BaW$_{2}$O$_{7}$ (P-3) | ML-r²SCAN+rVV10 | hole mass: 2.87 m_e
KAlSn$_{2}$F$_{8}$ (P-1) | ML-r2SCAN | hole mass: 2.59 m_e
TlCa$_{3}$NiO$_{6}$ (R-3c) | ML-r²SCAN+U | hole mass: 2.66 m_e
C19H13CoNO5 (#15) | ML-r²SCAN+rVV10 | hole mass: 16.0 m_e
Mg2SnGeAs2P2 (I-4) | ML-r2SCAN | hole mass: 0.51 m_e
Ag$_{3}$PaSe$_{4}$ (P2/c) | ML-r2SCAN | hole mass: 0.66 m_e
MgVF$_{6}$ (C2/m) | ML-r²SCAN+rVV10 | hole mass: 23.4 m_e
AgTiO(PO$_{4}$) (Cc) | ML-r2SCAN | hole mass: 7.8 m_e
Mg4TeSe3 (P-43m) | ML-r²SCAN+rVV10 | hole mass: 1.25 m_e
FeCo$_{7}$Te$_{3}$Ru$_{2}$BrO$_{19}$ (P2/c) | ML-r²SCAN+U | hole mass: 8.3 m_e
NaAlZr2N4 (Cmcm) | ML-r2SCAN | hole mass: 1.02 m_e
SrMgBeSnF8 (P-1) | ML-r2SCAN | hole mass: 4.8 m_e
La$_{2}$I$_{5}$Br (Pm) | ML-r²SCAN+rVV10 | hole mass: 1.31 m_e
C16H14F6N4O6S2Te2 (P-1) | ML-r²SCAN+rVV10 | hole mass: 5.1 m_e
Na4MgWO6 (C2) | ML-r²SCAN+rVV10 | hole mass: 7.0 m_e
Y$_{2}$V(PO$_{4}$)(P$_{2}$O$_{7}$) (Pna2$_{1}$) | ML-r²SCAN+U | hole mass: 20.8 m_e